Machine-learning estimates, not calculations

1. 4H-SiC, Cd at a site normally held by C and substitutional Ga on the Si site side by side: ML-HSE06 defect-pair binding energy for Cd_C(-1) + Ga_Si(-1) → Cd_C–Ga_Si(-2) -0.36 eV
2. wurtzite GaN, one Ti atom in place of a host Ga atom paired with Cl on the N sublattice at nearest-neighbour distance: ML-estimated HSE06 binding energy of the +2 complex 0.42 eV
3. monoclinic HfO2 (P21/c), N occupying one O site as a nearest neighbour of the Hf vacancy: ML-estimated HSE06 fixed-charge binding energy for N_O(-1) + v_Hf(-1) → N_O–v_Hf(-2) 2.39 eV